strontium pyrovanadate (P-1) by ML-HSE06 hybrid DFT => low-frequency dielectric constant 10.7
Sr3CuPdO6 (C2/c) by ML-r²SCAN and HSE06 => low-frequency dielectric constant 11.6
Zn4In3Ge2P5Se5 (Cc) by ML-r²SCAN and r²SCAN+rVV10 => low-frequency dielectric constant 11.6
AcCuW2O8 (Pmc2_1) by ML-r2SCAN meta-GGA => low-frequency dielectric constant 18.8
Ba2YSbO6 (Fm-3m) by ML-HSE06 hybrid DFT => low-frequency dielectric constant 21.9
Sc9In3Ga4N16 (Cm) by ML-r2SCAN meta-GGA => low-frequency dielectric constant 19.2
AlZnBS2O2 (P-1) by ML-r2SCAN meta-GGA => low-frequency dielectric constant 6.9
Sr2LaCu2GaO7 (Ima2) by ML-r²SCAN and HSE06 => low-frequency dielectric constant 14.5
Pb2GdAl3O8 (Pn-3m) by ML-r2SCAN meta-GGA => low-frequency dielectric constant 16.2
HgSe (P3221) by ML-r²SCAN and r²SCAN+rVV10 => low-frequency dielectric constant 23.4
Sr2La3Al4BO14 (Amm2) by ML-HSE06 hybrid DFT => low-frequency dielectric constant 21.3
H32C16Br3N20Cl (Pc) by ML-r²SCAN+rVV10 and HSE06 => low-frequency dielectric constant 4.49
Al2SbAs (I-42d) by ML-r²SCAN and r²SCAN+rVV10 => low-frequency dielectric constant 11.2
GaPSe2Te2 (P1) by ML-r²SCAN and r²SCAN+rVV10 => low-frequency dielectric constant 11.8
NpP2ClO8 (C2/m) by ML-r²SCAN+rVV10 => low-frequency dielectric constant 10.7
B4SnSe7 (Pc) by ML-r2SCAN meta-GGA => low-frequency dielectric constant 14.4
Cs3Sm3U4W2O24 (C2/c) by ML-r²SCAN and r²SCAN+rVV10 => low-frequency dielectric constant 13.2
TiMnAl4Ni2O12 (R3) by ML-r2SCAN meta-GGA => low-frequency dielectric constant 14.0
In2GaN3 (Imm2) by ML-r²SCANh => low-frequency dielectric constant 12.2
K2TmF5 (Pnma) by ML-r2SCAN meta-GGA => low-frequency dielectric constant 6.9
Al2CS (Pmc2_1) by ML-r²SCAN+rVV10 => low-frequency dielectric constant 9.4
GaIn3P4 (P-43m) by ML-r2SCAN meta-GGA => low-frequency dielectric constant 12.5
KSc5Ti2O12 (Pbam) by ML-r²SCANh => low-frequency dielectric constant 22.4
erbium chloride (C2/m) by ML-r²SCAN and r²SCAN+rVV10 => low-frequency dielectric constant 5.35